RbThAgPo₃ in Cmcm
functional: ML-r2SCAN+rVV10
shear modulus μ: 12.8 GPa

Th₃Ti₃N₈ in P2
functional: ML-r2SCAN
shear modulus μ: 98 GPa

Li₂V₄O₁₁ in P1̄
functional: ML-r2SCAN+U
shear modulus μ: 33.5 GPa

MoAlSi in Pnma
functional: ML-r2SCAN
shear modulus μ: 109 GPa